- K2PrBr5 (space group Pnma, no. 62), (010) surface plane, from the bulk band edges: ML-HSE06 (remark: 4f levels left out) ionization potential 6.62 eV
- a-Ge0.35Si0.13Se0.42S0.1: ML-HSE06 (remark: a learned potential made the glass) predicted gap without tail states 2.07 eV
- PdZn2 (space group P-3m1, no. 164), (0001) surface plane: ML-rev-vdW-DF2 surface energy 1.26 J/m²
- Mg3Cd2HgO8 (space group P1): ML-r2SCAN+U shear modulus 37.9 GPa
- a-SiYAlOxNy (Si:Y:Al = 59:24:17, O:N = 65:35): ML-r2SCAN+rVV10 (remark: a learned potential made the glass) density 3.48 g/cm³
- Ti3In electrode on a-ZrO2: ML-r2SCAN (remark: a learned potential made the glass; this method failed a lab check) effective work function 3.77 eV
- MnNb2F12 (space group P-1, no. 2): ML-r2SCAN+U+rVV10 and HSE06 static dielectric constant 6.03
- BaCa2Te3 (space group P-3m1, no. 164): ML-HSE06 predicted band gap 2.11 eV